Estimated by a model fitted to DFT

- YNi2 (110) [Fd-3m]/SrNb4O6 (001) [P4/mmm]: estimated r²SCAN+rVV10 ideal work of separation (W_sep) 2.09 J/m²
- P6/mmm YbSi2(11-20) on P-62m CaAgAs(0001): estimated r²SCAN+rVV10 (remark: this method failed a lab check: work of separation) ideal work of separation (W_sep) 1 J/m²
- P63/mmc Zr2InN(10-10) on I41md NbP(001): estimated r²SCAN+rVV10 ideal work of separation (W_sep) 2.05 J/m²
- RbLaO2 (10-14) [R-3m]/TiO2 (110) [P4_2/mnm]: estimated r²SCAN+rVV10 ideal work of separation (W_sep) 1.27 J/m²
- LaAlO3 (110) [Pm-3m]/InAs (110) [F-43m]: estimated r²SCAN+rVV10 ideal work of separation (W_sep) 0.54 J/m²
- V (110)/ZrO2-terminated BaZrO3 (001) (cubic perovskite structure): estimated r²SCAN+rVV10 (remark: this method failed a lab check: a work of adhesion's change between two substrates) separation work 1.95 J/m²
- Zr (0001) [P6_3/mmc]/YCrO3 (001) [Pnma]: estimated r²SCAN+rVV10 (remark: this method failed a lab check: work of separation) ideal work of separation (W_sep) 3.59 J/m²
- Sm (0001) [P6_3/mmc]/RbTmS2 (10-11) [R-3m]: estimated r²SCAN+rVV10 (remark: this method failed a lab check: work of separation) ideal work of separation (W_sep) 1.18 J/m²
- PdGa (100) [P2_13]/NbN (100) [Fm-3m]: estimated r²SCAN+rVV10 ideal work of separation (W_sep) 1.69 J/m²
- Ti3Al (10-10) [P6_3/mmc]/TiSi2 (010) [Cmcm]: estimated r²SCAN+rVV10 ideal work of separation (W_sep) 4.05 J/m²
- P6/mmm MgB2(10-11) on I-4 Ni3P(100): estimated r²SCAN+rVV10 ideal work of separation (W_sep) 3 J/m²
- HfW2 (100) [Fd-3m]/YRh2 (110) [Fd-3m]: estimated r²SCAN+rVV10 ideal work of separation (W_sep) 4.88 J/m²
- AlN (0001)A [P6_3mc]/Na3Sb (10-10) [P6_3/mmc]: estimated r²SCAN+rVV10 ideal work of separation (W_sep) 1.13 J/m²
- Nb (110)/PbWO4 (001) (scheelite structure): estimated r²SCAN+rVV10 (remark: this method failed a lab check: a work of adhesion's change between two substrates) separation work 1.84 J/m²
- Cr5B3 (101) [I4/mcm]/Bi2O2Se (103) [I4/mmm]: estimated r²SCAN+rVV10 (remark: this method failed a lab check: work of separation) ideal work of separation (W_sep) 2.47 J/m²
- V5Si3 (100) [I4/mcm]/Ti4O5 (001) [I4/m]: estimated r²SCAN+rVV10 ideal work of separation (W_sep) 3.21 J/m²
- Mo5Si3 (100) [I4/mcm]/WP2 (010) [Cmc2_1]: estimated r²SCAN+rVV10 ideal work of separation (W_sep) 3.55 J/m²
- Fm-3m Al(110) on R-3m NaTmS2(10-14): estimated r²SCAN+rVV10 (remark: this method failed a lab check: work of separation) ideal work of separation (W_sep) 0.96 J/m²
- ZrSi2 (001) [Cmcm]/Ir2Si (010) [Pnma]: estimated r²SCAN+rVV10 ideal work of separation (W_sep) 3.99 J/m²
- TmMg (100) [Pm-3m]/ZrO2 (001) [P4_2/nmc]: estimated r²SCAN+rVV10 (remark: this method failed a lab check: work of separation) ideal work of separation (W_sep) 2.74 J/m²
- Ni3N (11-21) [P6_322]/TeO2 (100) [P4_12_12]: estimated r²SCAN+rVV10 (remark: this method failed a lab check: work of separation) ideal work of separation (W_sep) 1.07 J/m²
- Pd3S (110) [Cmcm]/Si (110) [Fd-3m]: estimated r²SCAN+rVV10 (remark: this method failed a lab check: work of separation) ideal work of separation (W_sep) 3.12 J/m²
- Cu (100) [Fm-3m]/IrO2 (100) [P4_2/mnm]: estimated r²SCAN+rVV10 ideal work of separation (W_sep) 2.57 J/m²
- Ti3AlN (111) [Pm-3m]/BaNbO3 (100) [Pm-3m]: estimated r²SCAN+rVV10 ideal work of separation (W_sep) 2.78 J/m²
- Ti5Si3 (0001) [P6_3/mcm]/MgAl2Se4 (0001) [R-3m]: estimated r²SCAN+rVV10 (remark: this method failed a lab check: work of separation) ideal work of separation (W_sep) 0.73 J/m²
- Pm-3m ErMg(110) on I-42d CuGaS2(101): estimated r²SCAN+rVV10 (remark: this method failed a lab check: work of separation) ideal work of separation (W_sep) 2.39 J/m²
- Nb2C (100) [Pnma]/SrZn2As2 (10-11) [P-3m1]: estimated r²SCAN+rVV10 (remark: this method failed a lab check: work of separation) ideal work of separation (W_sep) 1.82 J/m²
- MgCu2 (100) [Fd-3m]/La2O2Se (0001) [P-3m1]: estimated r²SCAN+rVV10 (remark: this method failed a lab check: work of separation) ideal work of separation (W_sep) 1.14 J/m²
- Mo5Ge3 (101) [I4/mcm]/Zr3O (0001) [R-3c]: estimated r²SCAN+rVV10 ideal work of separation (W_sep) 4.23 J/m²
- P4/mbm YB4(001) on Pnma SrCaSn(100): estimated r²SCAN+rVV10 (remark: this method failed a lab check: work of separation) ideal work of separation (W_sep) 2.57 J/m²
- MgAl2Se4 (0001) [R-3m]/InF3 (0001) [R-3c]: estimated r²SCAN+rVV10 ideal work of separation (W_sep) 0.17 J/m²
- C2221 Y3TaO7(010) on Pnma CaTiO3(010): estimated r²SCAN+rVV10 ideal work of separation (W_sep) 1.27 J/m²